- monoclinic hafnium titanate (HfTiO₄) (C2/m): ML-r²SCAN electronic polarisability 10 Å³ per formula unit
- rhombohedral ScGaLu₂O₆ (R3̄): ML-HSE electronic polarisability 14 Å³ per formula unit